Machine-learning estimates, not calculations

At the ML-HSE06 level, one Ti atom in place of a host Si atom adjacent to Se on the Si sublattice in 4H-SiC shows a neutral binding energy of 0.37 eV.
According to ML-HSE06, Ca substituting for Hf paired with one Mo atom in place of a host Hf atom at nearest-neighbour distance in monoclinic HfO2 in P21/c has a pair binding energy at total charge 0 of 1.17 eV.